According to ML-r2SCAN, TlW in contact with amorphous HfO2 (remark: a learned potential made the glass) has a work of separation with slabs frozen at the interface geometry of 0.49 J m-2.
According to ML-r2SCAN, the (100) surface of MgMnB4 [P-1] has a surface energy per unit area of 2.11 J m-2.
According to ML-r2SCAN, AgInTeS [I212121] (temperature: 300) has a direction-averaged phonon thermal conductivity of the isotopically pure crystal at 300 K from the Boltzmann transport equation with r2SCAN of 0.65 W/(m·K).
According to ML-r2SCAN with hybrid band edges, a film of amorphous Be0.7Hf0.3O1.3 on 1L WS2 (remark: a learned potential made the glass; this method failed a lab check) has a conduction band discontinuity (Be0.7Hf0.3O1.3 minus WS2) of 2.70 eV.
According to ML-DD-RSH-CAM, Al replacing Ge in monoclinic Ge(SeO3)2 [P21/c] (remark: further charges may be stable) has a charge-state transition level (−/0) referenced to the VBM of 1.90 eV.
According to ML-r2SCAN, monoclinic CaNiPdB2 [C2/c] has a ΔEf of -0.40 eV per atom.
At the ML-HSE06+SOC level, the interface of InxGa1−xAs (x = 0.375) with Zn0.125Mg0.875S0.625Te0.375 on InP(001) (remark: this method failed a lab check) shows a band offset VBM(In0.375Ga0.625As) − VBM(Zn0.125Mg0.875S0.625Te0.375) of 0.91 eV.
At the ML-r2SCAN level, orthorhombic Ca2ZnP (001) [Amm2] shows a WF of 2.32 eV.
At the ML-r2SCAN+rVV10 level, Ba30.9Zr10.3Zn3.6O55.2 glass (remark: a learned potential made the glass) shows a density of 5.42 g/cm^3.
According to ML-r2SCAN, rhombohedral Zr8O3N6 [R-3m] has an elastic shear modulus of 86 GPa.
According to ML-PBEsol, tetragonal La2Cu3Ga5 [P4mm] has an elastic shear modulus of 45.8 GPa.
At the ML-r2SCAN level, orthorhombic Tm6IO12 [Pnc2] shows a ΔEf of -3.27 eV per atom.
At the ML-HSE06+SOC level, the interface of InAs1−xSbx (x = 0.125) with Ge on InP(001) (remark: this method failed a lab check) shows a band offset VBM(InAs0.875Sb0.125) − VBM(Ge) of -0.29 eV.
According to ML-HSE06, hexagonal cesium magnesium chloride [P63/mmc] has an electronic contribution to the dielectric constant of 2.70.
At the ML-HSE06+SOC level, the interface of InxGa1−xAs (x = 0.9375) with ZnxMg1−xSe (x = 0.5625) on GaSb(001) (remark: this method failed a lab check) shows a band offset VBM(In0.9375Ga0.0625As) − VBM(Zn0.5625Mg0.4375Se) of 1.00 eV.
According to ML-r2SCAN, rhombohedral RhB3 (0001) [R-3m] has a WF of 4.76 eV.